Surrogate-model predictions

Q: What does ML-HSE06 give for substitutional Al on the Hf site paired with substitutional Lu on the Hf site at nearest-neighbour distance in monoclinic HfO2 (P21/c)?
A: The binding energy of the pair in charge state -2 is -0.01 eV.

Q: What does surrogate HSE06 give for the Cr interstitial immediately neighbouring a single Fe interstitial in θ-Al2O3 (remark: shallow levels aren't counted)?
A: The position of the +5/+4 level above the VBM is 0.3 eV.

Q: What does estimated HSE06 give for a complex of interstitial F and an extra, interstitial N atom in hexagonal GaN?
A: The binding energy when E_F lies at mid-gap is 1.08 eV.

Task: estimate the estimated HSE06 result for the S-on-N substitution immediately neighbouring one Se atom in place of a host N atom in bulk hexagonal BN.
Answer: Fermi-level-dependent binding energy at the conduction band's bottom 0.44 eV

Q: What does estimated DFT-HSE06 give for vanadium migration by the interstitial mechanism in SiC (F-43m) (3C, charge +2)?
A: The migration barrier is 2.51 eV.